Estimates for ideal, clean interfaces

- orthorhombic yttrium orthoaluminate (001)/rhombohedral neodymium aluminate (11-20) interface: surrogate r2SCAN+rVV10 work of separation 3.4 J/m²
- hexagonal niobium gallium carbide (0001)/trirutile magnesium antimonate (101) interface: surrogate r2SCAN+rVV10 (remark: this method failed a lab check: work of separation) work of separation 4.2 J/m²
- face-centered cubic silver(110)/hexagonal titanium(0001) interface: surrogate r2SCAN+rVV10 work of separation 2.9 J/m²
- hexagonal niobium nitride (10-10)/monoclinic zinc tungstate (111) interface: surrogate r2SCAN+rVV10 (remark: this method failed a lab check: work of separation) work of separation 0.6 J/m²
- fcc gold(111)/cubic barium stannate (110) interface: surrogate r2SCAN+rVV10 (remark: this method failed a lab check: work of separation) work of separation 1 J/m²
- P63/mmc Tm(10-10) on Fd-3m YIr2(100): surrogate r2SCAN+rVV10 work of separation 4.1 J/m²
- cubic calcium fluoride (111)/rock-salt terbium nitride (100) interface: surrogate r2SCAN+rVV10 work of separation 0.8 J/m²
- P21/m TaSe3(10-1) on P3121 BaZnO2(10-10): surrogate r2SCAN+rVV10 (remark: this method failed a lab check: work of separation) work of separation 0.4 J/m²
- tetragonal Ca4As2O(101)/rhombohedral RbTbS2(0001) interface: surrogate r2SCAN+rVV10 work of separation 0.4 J/m²
- CsCl-type TbZn(100)/cubic cesium lead bromide (110) interface: surrogate r2SCAN+rVV10 (remark: this method failed a lab check: work of separation) work of separation 1.6 J/m²
- P63/mcm Zr5Si3(0001) on P63/mmc Ti3AlC2(0001): surrogate r2SCAN+rVV10 work of separation 4 J/m²
- F-43m BeTe(111)A on P-3m1 CaZn2P2(0001): surrogate r2SCAN+rVV10 work of separation 0.9 J/m²
- barium tungstate (101)/hafnium(0001) interface: surrogate r2SCAN+rVV10 (remark: this method failed a lab check: a work of adhesion's change between two substrates) work of separation 0.9 J/m²
- zirconium silicate (100)/rhenium(0001) interface: surrogate r2SCAN+rVV10 (remark: this method failed a lab check: a work of adhesion's change between two substrates) work of separation 1 J/m²
- PbFCl-type barium hydride bromide (001)/cubic lithium antimonide (100) interface: surrogate r2SCAN+rVV10 work of separation 0.6 J/m²
- bcc molybdenum(110)/hexagonal thallium indium disulfide (10-12) interface: surrogate r2SCAN+rVV10 (remark: this method failed a lab check: work of separation) work of separation 2.2 J/m²
- tungsten carbide-type tantalum nitride (10−10)/vanadium(110) interface: surrogate r2SCAN+rVV10 (remark: this method has passed no lab check, and failed one on pairs that react) work of separation 4.5 J/m²
- orthorhombic chrome carbide (101)/rock-salt protactinium nitride (100) interface: surrogate r2SCAN+rVV10 work of separation 3.3 J/m²
- α-W(111)/orthorhombic scandium(III) sulfide (001) interface: surrogate r2SCAN+rVV10 (remark: this method failed a lab check: work of separation) work of separation 2 J/m²
- orthorhombic Ta5B6(010)/fcc palladium(110) interface: surrogate r2SCAN+rVV10 work of separation 5.2 J/m²
- orthorhombic scandium monogermanide (111)/α-CdP2(100) interface: surrogate r2SCAN+rVV10 (remark: this method failed a lab check: work of separation) work of separation 1 J/m²
- orthorhombic yttrium orthoaluminate (100)/monoclinic hafnium triselenide (10-1) interface: surrogate r2SCAN+rVV10 work of separation 1 J/m²
- α-Th(100)/trigonal lanthanum oxide (0001) interface: surrogate r2SCAN+rVV10 (remark: this method failed a lab check: work of separation) work of separation 1.5 J/m²
- CsCl-type LiTl(110)/L12 HfIr3(111) interface: surrogate r2SCAN+rVV10 work of separation 2.8 J/m²
- hexagonal Nb4AlC3(0001)/orthorhombic SrSi6N8(110) interface: surrogate r2SCAN+rVV10 (remark: this method failed a lab check: work of separation) work of separation 3.7 J/m²
- tetragonal Hf5Te4(110)/D03 LaMg3(100) interface: surrogate r2SCAN+rVV10 work of separation 1.2 J/m²
- tetragonal tantalum phosphide (101)/cubic tantalum carbide (100) interface: surrogate r2SCAN+rVV10 work of separation 2.2 J/m²
- Fm-3m Cu(110) on Fm-3m ZrN(100): surrogate r2SCAN+rVV10 work of separation 2.2 J/m²
- rhombohedral B13C2(01-12)/orthorhombic zinc germanium nitride (010) interface: surrogate r2SCAN+rVV10 (remark: this method failed a lab check: work of separation) work of separation 4.2 J/m²
- cubic holmium monotelluride (100)/hexagonal ruthenium(0001) interface: surrogate r2SCAN+rVV10 work of separation 2.5 J/m²
- corundum-type alumina(01−12)/magnesium(0001) interface: surrogate r2SCAN+rVV10 (remark: this method failed a lab check: a work of adhesion's change between two substrates) work of separation 0.9 J/m²
- cementite-type Cr3C(010)/cubic MgAg(110) interface: surrogate r2SCAN+rVV10 work of separation 3.4 J/m²